compound & space group & case & method & remark & result \\
\hline
AuAl2(111)–1L SnSe2 interface & - & - & ML-r²SCAN+rVV10 with HSE06 band edges & this method failed a lab check & n-type barrier height 0.07 eV \\
In5As4P & I4/m & - & ML-r²SCAN+rVV10 & - & formation energy per atom -0.21 eV/atom \\
ZrVP & P4/nmm & - & ML-r²SCAN+rVV10, quasi-harmonic to first order & - & average linear CTE at 300 K (r2SCAN) 7.0 10⁻⁶/K \\
CaSc2SiN4 & I-42m & (103) surface & ML-DFT (r2SCAN) & - & γ_surf 1.74 J/m2 \\
ordered BeGeAs0.5P1.5 & C2, #5 & antimony substituting for germanium, at the allowed chemical potentials that minimize its formation energy & ML-r²SCAN with HSE06 band edges & further charges may be stable & formation energy (E_F = E_g/2) 1.16 eV \\
Sc2Mo2C3 & C2/m & (112) surface & ML-DFT (r2SCAN) & - & vacuum work function 3.89 eV \\
ordered Mg0.5Cd0.5Te & R3m, #160 & magnesium interstitial migration, ion charge: 2, path: the easiest & ML-r²SCAN+rVV10 on a learned potential's paths & - & E_m 0.66 eV \\
Ag2HgInBr6 & P21212, #18 & - & ML-r²SCAN+rVV10 & - & formation energy per atom -0.59 eV/atom \\
AuCr2HS4 & P-6m2 & (10-12) surface, from the bulk band edges & ML-hybrid DFT (HSE06) & - & ionisation energy 6.23 eV \\
Y6AlS4 & Cmcm, #63 & - & ML-DFT (r2SCAN) & - & shear modulus G 42.9 GPa \\
glassy Al-B-Zr-O-N (cation ratio Al:B:Zr = 64:25:11, N/(N+O) = 0.35) & - & - & ML-r²SCAN+rVV10 & a learned potential made the glass & modulus of elasticity 153 GPa \\
Np2PuO7 & R-3m, #166 & - & ML-DFT (r2SCAN) & - & conduction-band effective mass 4.8 m0 \\
WPd4Sn & Pmmm, #47 & - & ML-DFT (r2SCAN) & - & predicted E_gap 0.00 eV \\
Si0.65625Ge0.34375/Si0.96875Ge0.03125 on InP(001) & - & - & ML-HSE06 with spin–orbit coupling & this method failed a lab check & CBO (Si0.96875Ge0.03125 relative to Si0.65625Ge0.34375) -0.16 eV \\
VRh on Si(001) & - & - & ML-DFT (r2SCAN) & - & interfacial energy γ -0.40 J/m2 \\
PbTcO4 & Pbcm, #57 & oxygen interstitial, at the allowed chemical potentials that minimize its formation energy & ML-r²SCAN with HSE06 band edges & further charges may be stable & formation energy (E_F = E_g/2) 2.19 eV \\
Re3Sr/a-HfO2 stack & - & - & ML-DFT (r2SCAN) & a learned potential made the glass & unrelaxed W_ad 2.38 J/m2 \\
manganese metal (Mn) & Im-3m, #229 & dilute Se dopant & ML-DFT (r2SCAN) & - & impurity solution energy relative to its pure element 0.11 eV \\
GeSb2Te4(0001) on top of Ta2O5(100) & - & - & ML-r²SCAN+rVV10 with HSE06 band edges & - & VBO (GeSb2Te4 relative to Ta2O5) 4.01 eV \\
sodium gallate (NaGaO2) & Pna21, #33 & - & ML-DFT (r2SCAN) & - & directionally averaged lattice thermal conductivity κ_l at 300 K for a monoisotopic composition (Peierls–Boltzmann equation, r2SCAN) 9.8 W m-1 K-1 \\
GaSb/InAlAs (In fraction 0.375) on a (001) InP substrate & - & - & ML-HSE06 with spin–orbit coupling & this method failed a lab check & VBO (GaSb relative to In0.375Al0.625As) 1.16 eV \\
ordered Ba0.75Sr0.25AgAs & P3m1, #156 & silver interstitial & ML-DD-RSH-CAM & further charges may be stable & (+1/0) charge transition level above the VBM 0.50 eV \\
lanthanum arsenate (LaAsO4) & I41/amd, #141 & lanthanum diffusion via vacancies, ion charge: 3, path: the easiest & ML-r²SCAN on a learned potential's paths & - & E_m 2.03 eV \\
CaAlGeF & P4/nmm & - & ML-DFT (r2SCAN) & - & shear modulus G 35.0 GPa \\